Properties predicted by machine learning for materials that may not exist (not calculations)

Calculations on the (10-11) face of Nb (P63/mmc) with ML-r2SCAN yield a N adsorption energy (r2SCAN) of -2.92 eV. Calculations on the (10-10) surface of Ta5Ga3C (P63/mcm) with an ML model of the study of adsorption in HSE06+D4 (starting from r2SCAN's structures) yield an adsorption energy E_ads of HCOO calculated using HSE06 with the D4 dispersion correction of -3.03 eV. Calculations on the (110) surface of Co2SiP4 (P4/mmm) with ML-RPBE yield a CO adsorption energy (RPBE) of -0.83 eV. Calculations on the (110) face of Sc6Bi4H19 (I23) with ML-BEEF-vdW, on RPBE's structures yield a H adsorption energy (BEEF-vdW) of -0.29 eV. With an ML model of the study of adsorption in HSE06 (starting from r2SCAN's structures), we obtain for the (110) face of TaTi2N2 (Cmce) a HSE06 adsorption energy of H of -1.24 eV. With an ML model of the study of adsorption in HSE06+D4 (starting from r2SCAN's structures), we obtain for the (0001) face of FeScSi (P3m1) a H adsorption energy (HSE06+D4) of -1.01 eV. With an ML model of the study of adsorption in HSE06+D4 (starting from r2SCAN+rVV10's structures), we obtain for the (310) face of Y6As2S (C2/m) a S adsorption energy (HSE06+D4) of -3.88 eV. With an ML model of the study of adsorption in HSE06+D4 (starting from r2SCAN+rVV10's structures), we obtain for the (100) face of ZnAu2Sr (Pnma) a S adsorption energy (HSE06+D4) of -1.82 eV.